Machine-learning estimates, not calculations

We ran estimated HSE06 on interstitial O immediately neighbouring Na at a site normally held by Hf in monoclinic HfO2 (remark: shallow levels aren't counted) and found that its transition level above valence band (+1/0) is 1.03 eV.